Values estimated by a neural network for materials that may not exist.

At the ML-r2SCAN+rVV10 level, As1 Ba1 Cu2 Te4 (I222, #23) shows an interband ε2 (2 eV) of 9.9.
According to ML-r2SCAN, ordered CuAl0.6Ga0.4 (Cmcm, #63) has an interband ε2 (2 eV) of 26.6.
According to ML-r2SCAN, LaRh8Ge4 (I4/mmm) has an interband ε2 (2 eV) of 23.5.
At the ML-r2SCAN level, Ag2 Au3 La8 (Cmmm, #65) shows an interband ε2 (2 eV) of 14.5.
At the ML-r2SCAN level, La2BN2 (I4/mmm) shows an interband ε2 (2 eV) of 3.53.
According to ML-r2SCAN, Hf1 Pd3 Ta2 (P-3m1, #164) has an interband ε2 (2 eV) of 18.3.
According to ML-r2SCAN, HfSi2Ni6SbAs (Pmm2) has an interband ε2 (2 eV) of 18.7.
At the ML-r2SCAN level, Ga7 Ir4 Mg3 (C2/m, #12) shows an interband ε2 (2 eV) of 17.6.